Neural-network predictions for known or invented materials.

* Cl₅Cs₃Hg (space group I4/mcm, No. 140), (1 0 0) surface plane, from the bulk band edges: ML-HSE06 ionization potential 6.28 eV
* Y6CTe5 (space group C2/m), (11-4) surface: ML-r2SCAN+rVV10 surface energy σ 0.70 J m⁻²
* H₁₀C₄S₅N₈O₉ (space group Ibam, No. 72): ML-r2SCAN+rVV10 bulk modulus B 22.2 GPa
* GaLiO₆Pt₂ (space group R3, No. 146): ML-r2SCANh ε_s 11.8
* CaCrIrO₆ (space group P3̄1c, No. 163): ML-r²SCAN hole mass 3.9 m0
* Cs3Li2AlAs2Se (space group Cmme): ML-r2SCAN+rVV10 E_form -0.99 eV atom⁻¹
* CaLi₂O₆Si₂ (space group R3̄, No. 148): ML-r²SCAN electron band mass 0.54 m0
* P-421c Pd4Se(001) on P4/nmm LaAgOSe(101): ML-r2SCAN+rVV10 (remark: this method failed a lab check) work of separation W_sep 1.77 J m⁻²
* O₄PbSb₂ (space group P4₂/mbc, No. 135): ML-r2SCAN+U+rVV10 E_form -1.43 eV atom⁻¹
* Mo in Rh at 450 K: ML-r²SCAN grain-boundary segregation free energy ΔG_seg -0.17 eV
* Ta₂O₅ (100) with a NaCl (110) overlayer: ML-r2SCAN+rVV10 with HSE06 band edges valence-band edge of the film above that of the substrate 0.33 eV
* amorphous Hf₂₂.₂Al₁₄.₈O₅₆.₁N₆.₉: ML-r2SCAN+rVV10 (remark: a learned potential made the glass) ΔE_f -3.30 eV atom⁻¹
* amorphous Al₀.₆Zr₀.₄O₁.₄₆N₀.₁₆ in contact with InGaP₂: ML-r2SCAN with hybrid band edges (remark: a learned potential made the glass; this method failed a lab check) conduction band offset (insulator minus the semiconductor) 1.81 eV
* NaGaW2O8 (space group P2/c): ML-r2SCAN+U estimated E_g 3.70 eV
* Al₀.₈₇₅Ga₀.₁₂₅P₀.₅₆₂₅Sb₀.₄₃₇₅/Al₀.₀₆₂₅In₀.₉₃₇₅P heterojunction on InP(001): ML-HSE06 + SOC (remark: this method failed a lab check) valence-band edge of the first layer above that of the second layer 0.42 eV
* double-layer Ta₂AgSe₄: ML-r2SCAN+rVV10 (remark: this method failed a lab check) ideal work of separation 0.400 J m⁻²
* As₈Mg₃Zn₉ (space group I2₁2₁2₁, No. 24), neutral V_Mg center, in the magnesium-rich limit: ML-r2SCAN+rVV10 formation energy E_f 2.32 eV
* Rh₃Y₂Zn (space group P6₃/mmc, No. 194): ML-r²SCAN (remark: without LO-TO splitting) ω_max(Γ) 250 cm⁻¹
* C₁₁H₁₁ClN₄O₂ (space group Cc, No. 9): ML-r2SCAN, quasi-harmonic to first order r2SCAN-calculated average linear thermal expansivity at T = 300 K 22.0 ×10⁻⁶ K⁻¹
* AlGa₂P₃ (space group Imm2, No. 44), (1 1 2) surface plane: ML-r2SCAN+rVV10 surface energy σ 1.12 J m⁻²
* β-Al₀.₂₅In₀.₂₅Ga₁.₅O₃/β-Ga₀.₅Al₁.₅O₃ heterojunction on β-Al₁.₂₅Ga₀.₇₅O₃(010): an ML model of a dielectric-dependent hybrid + SOC (remark: this method failed a lab check) conduction-band edge of the second layer above that of the first layer 1.66 eV
* AsAuPtSe₂ (space group Cmc2₁, No. 36), (0 1 0) surface plane: ML-RPBE energy of carbon adsorption with the revised Perdew–Burke–Ernzerhof (RPBE) functional 4.45 eV
* bilayer TaBiS4: ML-r2SCAN+rVV10 (remark: this method failed a lab check) ideal work of separation 0.278 J m⁻²
* amorphous zinc germanium silicon oxide (Zn₀.₆₄Ge₀.₁₉Si₀.₁₇O₁.₃₆): ML-r2SCAN with HSE06's shift (remark: a learned potential made the glass; this method failed a lab check) estimated Tauc optical gap 3.30 eV